Estimates, from a fitted model

For each compound: ML-estimated band gap energy [electronvolts]; ML-estimated hardness [GPa]
In₀.₉Ga₀.₁As: 0.48, 3.9
LuFeS₂.₄Se₀.₆: 0.80, 2.8
ZnW₀.₁₄Mo₀.₈₆O₄: 3.59, 4.9
Os₀.₉₆Rh₀.₀₄SbS: 1.04, 9
Gd0.8Ho0.2AlO3 (Pnma): 7.10, 12
CsYCdS3: 3.25, 1.9
Cs2 In3 Li1 Se6: 2.49, 1.3
Li11Nd3Ti2S16: 1.93, 2.5
Nb1 Ni1 O3: 2.35, 9
Al₀.₀₉In₀.₉₁As: 0.61, 3.9
Cs2CaH4: 4.62, 1.4
BaSe0.94S0.06: 3.38, 1.5
Cs2 Cu1 In3 S6: 2.09, 1.9
Cs₂WO₄.₉Cl₁.₁: 4.61, 1.3
Tl3SnPSe7: 1.43, 0.9
Sb₀.₀₈As₀.₉₂I₃: 2.33, 0.58